Estimates for ideal, clean interfaces

Formula & Functional & Remark & Work of separation [J/m2] \\
\hline
orthorhombic ZrPtGe(001)/M'-GdTaO4(010) interface & estimated r²SCAN+rVV10 & this method failed a lab check: work of separation & 1.19 \\
Cmcm Zr3AlN(010) on Pbcn W2C(101) & estimated r²SCAN+rVV10 & - & 4.93 \\
CsCl-type PrCd(110)/α-SrTa2O6(001) interface & estimated r²SCAN+rVV10 & this method failed a lab check: work of separation & 1.43 \\
trigonal CaIr2P2(10-10)/tetragonal Ag2BaGeS4(001) interface & estimated r²SCAN+rVV10 & - & 1.1 \\
cubic PrB6(111)/hexagonal NiSb(10-10) interface & estimated r²SCAN+rVV10 & - & 0.96 \\
cubic PtSn2(111)/cubic Cu3Au(111) interface & estimated r²SCAN+rVV10 & - & 1.76 \\
Fm-3m Ag(111) on Fm-3m Cu(100) & estimated r²SCAN+rVV10 & - & 2.79 \\
zinc-blende AlSb(110)/tetragonal Ba2PbO4(110) interface & estimated r²SCAN+rVV10 & - & 1.9 \\